Machine-learning estimates, not calculations

Crystal, Method, Work of separation [J m⁻²]
gold(111) on an YZn(100) substrate, ML-predicted r²SCAN+rVV10, 3.54
nickel antimonide (10-11) on an arsenic(0001) substrate, ML-predicted r²SCAN+rVV10, 1.19